Estimated by a model fitted to DFT

{"formula": "Fm-3m Co2MnSi(110)/Fm-3m Au(111)", "xc": "ML-r²SCAN+rVV10", "work of separation [J/m²]": 2.85}
{"formula": "Fm-3m Au(111)/Pm-3m NdZn(110)", "xc": "ML-r²SCAN+rVV10", "work of separation [J/m²]": 2.87}
{"formula": "P63/mmc Sr(0001)/P-3m1 SrMg2N2(0001)", "xc": "ML-r²SCAN+rVV10", "remark": "this method failed a lab check: work of separation", "work of separation [J/m²]": 0.64}
{"formula": "R-3 CaSnO3(10-14)/Cmcm InPO4(001)", "xc": "ML-r²SCAN+rVV10", "work of separation [J/m²]": 1.7}
{"formula": "P4/nmm PbClF(001)/Fddd Sc2Te3(001)", "xc": "ML-r²SCAN+rVV10", "work of separation [J/m²]": 0.36}
{"formula": "Im-3m Cr(110)/P-3m1 Ni2In3(10-10)", "xc": "ML-r²SCAN+rVV10", "work of separation [J/m²]": 3.18}
{"formula": "P21/m NbSe3(001) on 4H SiC(11-20)", "xc": "ML-r²SCAN+rVV10", "remark": "this method failed a lab check: work of separation", "work of separation [J/m²]": 0.89}
{"formula": "Pm-3m TmIn3(100)/4H SiC(0001)A", "xc": "ML-r²SCAN+rVV10", "remark": "this method failed a lab check: work of separation", "work of separation [J/m²]": 3.37}
{"formula": "P4/mmm FePd(001)/Fm-3m Co2FeAl(111)", "xc": "ML-r²SCAN+rVV10", "work of separation [J/m²]": 5.37}
{"formula": "Fm-3m VH2(111) on P63/mmc Ru(0001)", "xc": "ML-r²SCAN+rVV10", "work of separation [J/m²]": 4.02}
{"formula": "I4/mcm Nb5Ge3(110)/Fd-3m MgSc2S4(100)", "xc": "ML-r²SCAN+rVV10", "remark": "this method failed a lab check: work of separation", "work of separation [J/m²]": 2.56}
{"formula": "Ce(001) on LaInO3(100) (orthorhombic perovskite structure)", "xc": "ML-r²SCAN+rVV10", "remark": "this method failed a lab check: a work of adhesion's change between two substrates", "work of separation [J/m²]": 2.81}
{"formula": "Pm-3m NdB6(111)/P63/mmc MoS2(0001)", "xc": "ML-r²SCAN+rVV10", "remark": "this method failed a lab check: work of separation", "work of separation [J/m²]": 0.44}
{"formula": "Pm-3m Pd3Sn(100)/Pnma SrNbO3(010)", "xc": "ML-r²SCAN+rVV10", "work of separation [J/m²]": 2.69}
{"formula": "I-42d CuInSe2(110)/Fm-3m AgCl(100)", "xc": "ML-r²SCAN+rVV10", "work of separation [J/m²]": 0.59}
{"formula": "Imm2 Cu2SnTe3(010)/Pm-3m Ni3Si(110)", "xc": "ML-r²SCAN+rVV10", "work of separation [J/m²]": 2.4}